At the ML-DFT (r2SCAN) level, orthorhombic Ba4AgCo3 [No. 25] shows a rms Fermi velocity of 2.30 ×10⁵ m/s.

According to ML-DFT (r2SCAN), CaYPd2As2O2 [P4mm] has a volume of 16.7 Å³/atom.